Estimated by a model fitted to DFT

Calculations on Be on Si's site next to O on Si's site in 4H-SiC with ML-HSE06 yield a E_B (neutral) of 2.89 eV.
With ML-predicted HSE06, we obtain for a complex of F substituting for O and Mn at a site normally held by Hf at nearest-neighbour separation in monoclinic HfO2 (space group P21/c) (remark: shallow levels aren't counted) a +2/+1 level, VBM-referenced of 0.75 eV.